Estimates for ideal, clean interfaces

formula & functional & remark & work of separation [J/m2] \\
\hline
BaNb$_7$O$_9$ (001)/Pt (111) & estimated r²SCAN+rVV10 & - & 2.31 \\
SiTe$_2$ (0001)/LaPd$_3$ (110) & estimated r²SCAN+rVV10 & - & 1.88 \\
Hf$_3$Te$_2$ (001)/RuAl (100) & estimated r²SCAN+rVV10 & - & 2.1 \\
Ta-terminated tungsten carbide-type TaN (10−11)–Rh (001) interface & estimated r²SCAN+rVV10 & this method has passed no lab check, and failed one on pairs that react & 5.37 \\
LaZn$_5$ (10-10)/HfTe$_5$ (010) & estimated r²SCAN+rVV10 & - & 1.31 \\
Sn (100)/Nb$_{21}$S$_8$ (100) & estimated r²SCAN+rVV10 & - & 2.18 \\
LiPd (10-11)/rhombohedral Ga$_2$O$_3$ (01-12) & estimated r²SCAN+rVV10 & this method failed a lab check: work of separation & 1.98 \\
NiAl (110)/TiB (001) & estimated r²SCAN+rVV10 & - & 3.53 \\
Na$_3$OCl (100)/ZnIn$_2$Te$_4$ (001) & estimated r²SCAN+rVV10 & - & 1.15 \\
HfGeO$_4$ (001)–Zn (0001) interface & estimated r²SCAN+rVV10 & this method failed a lab check: a work of adhesion's change between two substrates & 0.38 \\
WSi$_2$ (001)/BaF$_2$ (111) & estimated r²SCAN+rVV10 & this method failed a lab check: work of separation & 0.75 \\
CsH (100)/SrAgP (10-12) & estimated r²SCAN+rVV10 & - & 0.68 \\
Ag (110)/VP (10-10) & estimated r²SCAN+rVV10 & - & 1.77 \\
Os (0001)/SnSe (100) [Pnma] & estimated r²SCAN+rVV10 & this method failed a lab check: work of separation & 1.64 \\
Pm-3n Mo3Ge(111) on R-3 CrI3(0001) & estimated r²SCAN+rVV10 & this method failed a lab check: work of separation & 1.57 \\
MgPSe$_3$ (0001)/BP (111)A & estimated r²SCAN+rVV10 & - & 0.97 \\
P6/mmm YSi2(11-20) on Fm-3m ScAs(100) & estimated r²SCAN+rVV10 & - & 0.9 \\
RuSb$_2$ (010)/GaSb (100) & estimated r²SCAN+rVV10 & - & 1.19 \\
BaAg$_5$ (0001)/TaS$_2$ (0001) & estimated r²SCAN+rVV10 & - & 1.72 \\
cubic SrSe(100) deposited on rhombohedral RbLaS2(10-14) & estimated r²SCAN+rVV10 & - & 0.91 \\
Fm-3m Th(111) on Fm-3m NdN(100) & estimated r²SCAN+rVV10 & this method failed a lab check: work of separation & 1.8 \\
CuAu (001)/Ca$_4$As$_2$O (101) & estimated r²SCAN+rVV10 & this method failed a lab check: work of separation & 1.97 \\
Ag(111) on PtSi(111) (MnP structure) & estimated r²SCAN+rVV10 & this method has passed no lab check, and failed one on pairs that react & 2.1 \\
SrGa$_4$ (112)/ZnTe (100) & estimated r²SCAN+rVV10 & this method failed a lab check: work of separation & 0.9 \\